Neural-network predictions for real and hypothetical materials (not simulated directly):

At the ML-HSE06 level, CrGa7O12 (P-1, no. 2) shows a refractive index of 1.92.
At the ML-HSE06 level, Gd3SbO7 (C222_1, no. 20) shows an electronic polarisability of 17.6 Å³ per formula unit.